ScPt in contact with a-HfO2
functional: ML-r2SCAN meta-GGA
remark: a learned potential made the glass; this method failed a lab check
effective work function: 3.55 eV

Li4CrF6 (P21/c, monoclinic), (131) face, from the bulk band edges
functional: ML-r2SCAN+U
ionization energy: 3.79 eV

Sn2O(CCl2) (Pccn), Mn on Sn's site
functional: ML-HSE06 hybrid DFT
remark: further charges may be stable
transition level above valence band (0/-1): 2.10 eV

monolayer PdSe2 on Ru(0001)
functional: ML-r2SCAN+rVV10
unrelaxed work of separation: 3.44 J/m²

Co43Fe30Hf17Ge10 glass
functional: ML-r2SCAN meta-GGA
remark: a learned potential made the glass; the modulus is about 15% above a fully relaxed glass's
Young's modulus: 138 GPa

RbPd10As3 (Amm2, orthorhombic)
functional: ML-r2SCAN meta-GGA
phonon-limited resistivity at 300 K: 45.0 μΩ cm

Ir(111) bonded to NaTaO3(010)
functional: ML-r2SCAN+rVV10 with HSE06 band edges
electron barrier: 0.99 eV

Ta2Se–monolayer BiOCl interface
functional: ML-r2SCAN+rVV10
unrelaxed work of separation: 0.26 J/m²